Machine-learning estimates, not calculations

When C15 YNi2(110)/η′-Cu6Sn5(100) is calculated with ML-r2SCAN+rVV10, the work of separation is 3.01 J m⁻².

When trigonal ZrS2(0001)/antifluorite K2Te(111) is calculated with ML-r2SCAN+rVV10, the work of separation is 0.26 J m⁻².

When hexagonal SrPd5(10-10)/hexagonal WC(11-20) is calculated with ML-r2SCAN+rVV10, the work of separation is 3.96 J m⁻².

We ran ML-r2SCAN+rVV10 on rhombohedral KNdTe2(0001)/orthorhombic SrCaSn(100) and found that its work of separation is 0.59 J m⁻².